Neural-network predictions for real and hypothetical materials (not calculations)

ML-r2SCAN+rVV10 run on PmAgSb₂ (#129) finished: compression modulus = 72 GPa
ML-r2SCAN run on MoNi4Rh (F-43m) finished: compression modulus = 260 GPa
ML-r2SCAN run on Mo₂Fe₂RhSn (#164) finished: compression modulus = 194 GPa
ML-r2SCAN+rVV10 run on Sc₆Se₂Te (#186) finished: compression modulus = 79 GPa
ML-r2SCAN+rVV10 run on LaSnTe₂ (#12) finished: compression modulus = 33 GPa
ML-r2SCAN run on Zr8ScCuRhAu (P-6) finished: compression modulus = 110 GPa
ML-r2SCAN run on Y3SiC2 (Pmmn) finished: compression modulus = 92 GPa
ML-r2SCAN+rVV10 run on ordered Cd₀.₅Hg₀.₅Se (#187) finished: compression modulus = 51 GPa